B$_{6}$Ba$_{6}$HoO$_{18}$Sc (R-3), for T = 300 K | ML-r²SCAN | lattice thermal conductivity κ$_{l}$ in the absence of isotopic disorder: 1.84 W/(m·K)
Ca$_{2}$CsIn$_{3}$Se$_{2}$Te$_{3}$ (R3c) | ML-r2SCAN+rVV10 | κ$_{L}$ (avg., isotopically pure, 300 K, r2SCAN-BTE): 0.84 W/(m·K)